Machine-learning estimates (not simulated directly).

CoAlSeO6 (space group P312) / ML-r²SCAN+U / maximum thickness-shear electromechanical coupling coefficient k²: 0 %
Zn3SnS4 (space group P3m1) / ML-r²SCAN and HSE06 / maximum thickness-shear electromechanical coupling coefficient k²: 3 %
Ba21PuCrCd7O34 (space group Pmn21) / ML-DFT (r2SCAN) / maximum thickness-shear electromechanical coupling coefficient k²: 2 %
Y2NbO4(SbO4) (space group I-4m2) / ML-DFT (r2SCAN) / maximum thickness-shear electromechanical coupling coefficient k²: 2 %
ordered YAgTe0.5S1.5 (space group Cm) / ML-DFT (r2SCAN) / maximum thickness-shear electromechanical coupling coefficient k²: 1 %
CrPbMoO6 (space group P1) / ML-r²SCAN+U and HSE06 / maximum thickness-shear electromechanical coupling coefficient k²: 12 %
Bi2VO4(PO4) (space group I-4m2) / ML-DFT (r2SCAN) / maximum thickness-shear electromechanical coupling coefficient k²: 12 %
SnTiO4 (space group P21212) / ML-DFT (r2SCAN) / maximum thickness-shear electromechanical coupling coefficient k²: 0 %